At the ML-r2SCAN+rVV10 with HSE06 band edges level, Ba(110) on PbWO4(001) (scheelite structure) shows a Schottky barrier height for electrons of 0.59 eV.

At the ML-r2SCAN+rVV10 level, AsInZn [R$\bar{3}$m] shows an intraband plasma frequency of 3.29 eV.

According to ML-rev-vdW-DF2, MnPtC12SO [Amm2] has a predicted bandgap energy of 0.00 eV.

According to ML-r²SCAN, a neutral Ce vacancy in CeZr3O8 [P1] (Ce-rich) has a defect formation energy of 14.92 eV.

At the ML-r2SCAN with HSE06 band edges level, the ErPt$_{3}$/AlN(10$\bar{1}$0) interface (remark: this method failed a lab check; 4f levels left out) shows a Schottky barrier height for electrons of 3.00 eV.

According to ML-r2SCAN with HSE06 band edges, the S self-interstitial in strontium monosulfide (SrS) [Fm$\bar{3}$m] (remark: further charges may be stable) has a (+/0) defect level above the top of the valence band of 0.39 eV.

According to ML-r2SCAN+rVV10, amorphous Ge30Se47Te23 (remark: a learned potential made the glass) has a formation energy of -0.11 eV per atom.

At the ML-r2SCAN with HSE06 band edges level, Al substituting for Mg in ordered Hg$_{0.5}$Mg$_{0.5}$S [P$\bar{4}$m2] (growth conditions most conducive to defect formation) (remark: further charges may be stable) shows a defect formation energy with E$_{F}$ halfway between the VBM and CBM of -0.48 eV.

At the ML-r2SCAN with HSE06's shift level, amorphous Lu58Si42 oxide (remark: a learned potential made the glass; this method failed a lab check) shows a predicted Tauc bandgap E$_{g}$ of 5.92 eV.

At the ML-r2SCAN+U level, Ba$_{4}$O$_{7}$ [P$\bar{1}$] shows an E$_{f}$ of -2.25 eV per atom.

According to ML-r2SCAN+rVV10, AgCs$_{2}$I$_{6}$Sc [Fm$\bar{3}$m] has an electron effective mass m* of 2.00 mₑ.

According to ML-r²SCAN, Nb$_{6}$Sn$_{23}$Y$_{7}$ [P$\bar{3}$m1] has a modulus of rigidity (G) of 46.9 GPa.